| crystal | symmetry | functional | imaginary dielectric function ε<sub>2</sub> (interband only) at 1 eV |
|---|---|---|---|
| Ag<sub>4</sub>Ga<sub>2</sub>HfMg<sub>2</sub>Zn<sub>6</sub> | Pm | ML-r²SCAN | 57 |
| Al<sub>18</sub>GeLa<sub>2</sub>Ni<sub>3</sub> | Cmmm | ML-r²SCAN | 64 |
| NiPrS | P6<sub>3</sub>/mmc | ML-r²SCAN | 13.0 |
| La2MnInN | P21/m | ML-r²SCAN | 24.8 |
| BGe<sub>3</sub>HfRh<sub>6</sub> | P-6m2 | ML-r²SCAN | 31.2 |
| HfNSb | P4/nmm | ML-r²SCAN | 9.8 |
| Au<sub>4</sub>CaSrTi<sub>2</sub>V<sub>4</sub> | Fmmm | ML-r²SCAN | 29.4 |
| AgCu<sub>3</sub> | R-3m | ML-r²SCAN | 1.74 |
| Co<sub>4</sub>GeP<sub>3</sub> | Pm | ML-r²SCAN | 13.0 |
| BaAl4SiIr9Pd2 | Fmm2 | ML-r²SCAN | 34.8 |
| Ru<sub>3</sub>Te<sub>5</sub> | Immm | ML-r²SCAN+rVV10 | 15.6 |
| Mo<sub>14</sub>TiZr | Cmmm | ML-r²SCAN | 40.1 |
| Ge<sub>2</sub>In<sub>3</sub>PtSc<sub>3</sub> | P-62m | ML-r²SCAN | 19.8 |
| Co<sub>4</sub>Mn | R-3m | ML-r²SCAN | 22.0 |
| Li3Rh2Bi2 | R-3m | ML-r²SCAN | 24.1 |
| PtScSn<sub>4</sub> | I4/mcm | ML-r²SCAN | 43.9 |